Properties predicted by machine learning for possibly hypothetical materials.

We ran ML-HSE06 on monoclinic Cu2Ti3Nb2S12 [C2] (remark: without LO-TO splitting) and found that its top optical phonon is 425 cm-1.